{"compound": "AgCuCdGeSe4", "space_group": "I-4", "system": "cadmium-on-silver antisite defect, at the chemical potential limit most favorable to the defect", "method": "ML-r2SCAN with HSE06 band edges", "remark": "further charges may be stable", "ΔHf (EF = E_VBM + Eg/2) [eV]": 0.11}
{"compound": "Li2Sc2HfS6", "space_group": "C2/m", "system": "scandium-on-hafnium antisite defect, at the chemical potential limit most favorable to the defect", "method": "ML-r2SCAN with HSE06 band edges", "remark": "further charges may be stable", "ΔHf (EF = E_VBM + Eg/2) [eV]": 0.06}
{"compound": "YZn2NbN4", "space_group": "Pmn21", "system": "Zn on Y's site, in the growth that favours it most", "method": "ML-r2SCAN with HSE06 band edges", "remark": "further charges may be stable", "ΔHf (EF = E_VBM + Eg/2) [eV]": 0.89}
{"compound": "Sb3O4F", "space_group": "P21/c", "system": "O vacancy, in the growth that favours it most", "method": "ML-r2SCAN with HSE06 band edges", "remark": "further charges may be stable", "ΔHf (EF = E_VBM + Eg/2) [eV]": 1.29}
{"compound": "BiNd3(BO3)4", "space_group": "R32", "system": "palladium-for-boron substitution, at the chemical potential limit most favorable to the defect", "method": "ML-r2SCAN with HSE06 band edges", "remark": "further charges may be stable", "ΔHf (EF = E_VBM + Eg/2) [eV]": 1.86}
{"compound": "Zr3SiO8", "space_group": "C222", "system": "fluorine-for-oxygen substitution, at the chemical potential limit most favorable to the defect", "method": "ML-r2SCAN with HSE06 band edges", "remark": "further charges may be stable", "ΔHf (EF = E_VBM + Eg/2) [eV]": -1.16}
{"compound": "LaSb3Se6", "space_group": "R-3m", "system": "lanthanum self-interstitial, at the chemical potential limit most favorable to the defect", "method": "ML-r2SCAN+rVV10 with HSE06 band edges", "remark": "further charges may be stable", "ΔHf (EF = E_VBM + Eg/2) [eV]": 1.92}
{"compound": "hafnium trisulphide", "space_group": "Cmcm", "system": "nitrogen-for-sulfur substitution, at the chemical potential limit most favorable to the defect", "method": "ML-r2SCAN+rVV10 with HSE06 band edges", "remark": "further charges may be stable", "ΔHf (EF = E_VBM + Eg/2) [eV]": 2.61}
{"compound": "CeMnBr6", "space_group": "P-31m", "system": "zinc interstitial", "method": "an ML model of the study of a defect (r2SCAN+rVV10, against HSE06's band edges)", "remark": "further charges may be stable", "defect formation energy at mid-gap under the most favorable growth conditions [eV]": 0.08}
{"compound": "La2Ag2O2TeSe", "space_group": "P4mm", "system": "fluorine-for-selenium substitution, at the chemical potential limit most favorable to the defect", "method": "ML-r2SCAN with HSE06 band edges", "remark": "further charges may be stable", "ΔHf (EF = E_VBM + Eg/2) [eV]": 2.09}
{"compound": "Ca3Zn3Te2O12 garnet", "system": "lithium-for-zinc substitution, at the chemical potential limit most favorable to the defect", "method": "ML-r2SCAN with HSE06 band edges", "remark": "further charges may be stable", "ΔHf (EF = E_VBM + Eg/2) [eV]": 0.53}
{"compound": "Cu2HgGeSeS3", "space_group": "Cm", "system": "tin-for-copper substitution, at the chemical potential limit most favorable to the defect", "method": "ML-r2SCAN with HSE06 band edges", "remark": "further charges may be stable", "ΔHf (EF = E_VBM + Eg/2) [eV]": 1.42}
{"compound": "germanium(IV) nitride", "space_group": "P-43m", "system": "bromine-for-nitrogen substitution, at the chemical potential limit most favorable to the defect", "method": "ML-r2SCAN with HSE06 band edges", "remark": "further charges may be stable", "ΔHf (EF = E_VBM + Eg/2) [eV]": 4.57}
{"compound": "silicon(IV) sulfide", "space_group": "P21/c", "system": "bromine-for-sulfur substitution, at the chemical potential limit most favorable to the defect", "method": "ML-r2SCAN+rVV10 with HSE06 band edges", "remark": "further charges may be stable", "ΔHf (EF = E_VBM + Eg/2) [eV]": 1.37}
{"compound": "ScGaO3", "space_group": "C2/m", "system": "oxygen vacancy, at the chemical potential limit most favorable to the defect", "method": "ML-r2SCAN with HSE06 band edges", "remark": "further charges may be stable", "ΔHf (EF = E_VBM + Eg/2) [eV]": 0.87}
{"compound": "C2O2F6", "space_group": "C2", "system": "oxygen self-interstitial, at the chemical potential limit most favorable to the defect", "method": "ML-r2SCAN with HSE06 band edges", "remark": "further charges may be stable", "ΔHf (EF = E_VBM + Eg/2) [eV]": 2.54}